compound  space group  system  method  remark  result
SrSnTeO6  P312  Pt on Sr's site  ML-hybrid DFT (HSE06)  further charges may be stable  (-/0) charge transition level above the VBM 4.0 eV
MnAs3O9  C2221, #20  -  ML-r2SCAN+U and HSE06  -  static relative permittivity 8
Sn2Mo5Ti  P-4m2, #115  -  ML-DFT (r2SCAN)  -  intraband plasma frequency 3.5 eV
Ga5AgMg6  Cmmm, #65  -  ML-DFT (r2SCAN)  -  formation energy per atom -0.1 eV atom⁻¹
K2LiRuF6  I4/mmm  -  ML-DFT (r2SCAN)  -  conduction-band effective mass 15 m₀
Ni(110)/trigonal La2O3(0001) stack  -  -  ML-r2SCAN+rVV10  this method failed a lab check  ideal work of separation (W_sep) 1.8 J/m^2
Re(0001) in contact with MgWO4(010) (wolframite structure)  -  -  ML-r2SCAN+rVV10 with HSE06 band edges  -  n-type SBH 0.6 eV
SnIn2O5  Cmcm, #63  Mg_In, in the growth regime where the defect forms most readily  ML-r2SCAN with HSE06 band edges  further charges may be stable  E_form (EF at midgap) 1.5 eV
Ca3N2  P-3m1, #164  -  ML-vdW-DF3-opt2  -  estimated Eg 1.1 eV
Sn2SiTe6  P41  -  ML-r2SCAN+rVV10  -  valence-band hole effective mass 1.1 m₀
Na3Pt7B2  R-3m  (01-12) surface  an ML model of the study of adsorption in HSE06+D4 (starting from r2SCAN's structures)  -  oxygen adsorption energy E_ads at the HSE06-D4 level 0.1 eV
LiNiO4  Imma, #74  -  ML-r2SCAN+U  -  bulk modulus 86 GPa